Crystal & Space group & Case & Method & Surface energy σ [J/m^2] \\
\hline
SrHf2TiN4 & P2/m & (0 0 1) surface & ML-r2SCAN & 0.9 \\